# Estimates from a network trained on simulations for materials that may not exist

ML-r2SCAN+rVV10 run on AgSn3Te4 (silver tin telluride) (Pm), neutral Sn vacancy, Sn-rich growth conditions finished: E_f = 0.7 eV
ML-DFT (r2SCAN) run on BaSrCrTaO6 (F-43m), neutral Ta vacancy, Ta-rich growth conditions finished: E_f = 12.2 eV
ML-DFT (r2SCAN) run on La2GeC4 (Pbca), neutral La vacancy, La-rich growth conditions finished: E_f = 4.3 eV
ML-DFT (r2SCAN) run on intermetallic YNi3 (Pm-3m), neutral Y vacancy, Y-rich growth conditions finished: E_f = 2.6 eV